Estimates, from a fitted model

# ML-estimated elastic stiffness c_11 [GPa]; ML-estimated room-temperature thermal conductivity [W/(m K)]; ML-estimated bulk modulus [GPa]; ML-estimated Debye temperature [K]
Nb2.16Al1.84 301 17.2 160 470
Tl3SbSe3 30.5 0.318 19.2 110
Fe0.2Cr0.8B1.97 551 27.5 234 900
Ag6PSe5I 53 0.205 39.7 140
hexagonal Tl0.95Mg0.05 (No. 194) 43.1 22.8 32.8 84
Mg0.94Mn0.06O2H2 151 11.1 41.7 570
RuZrBa2O6 316 4.42 171 480
ScCoO3 389 7.3 215 620
RbSr0.3Ni0.7Cl3 38.0 0.85 22.6 200
Pt3Se1.6Te5.4 142 14.2 62 210
AgLi2BaF5 95 1.19 58 320
Be2SiSe4 91 6.5 65 330
Ge0.03Si0.97O2 87 5.1 42.2 570
LiRbSeO4 47.4 1.38 25.7 270
IrPd 391 104 266 360
Si3Ca0.6Hf0.4 173 12.8 96 490
NiCoV 272 29.6 201 480
Ge0.93Si0.07O2 101 10.0 65 420
InLa3Sb4 106 3.45 60 220
NaBaCl3 49.2 1.05 26.9 230
V2.6Mn0.4 250 30.5 167 420
TbCo4Sb12 181 4.19 94 290
cubic FeLiRb2Cl6 (No. 225) 35.2 1.12 23.2 210
Im-3m WZrV 230 19.4 172 280
La4Si3 94 1.19 57 250
KLuO2 217 5.8 91 390
ZnRbH3 31.2 2.01 15.2 240
Fe0.61Cu0.39 187 48.8 133 370
KIr 75 24.3 34.7 150
Sc3Ge 130 4.10 73 380
cubic Hf0.8Y0.2O1.909 (No. 225) 382 2.02 187 460
Ni15Ge4 255 22.0 191 400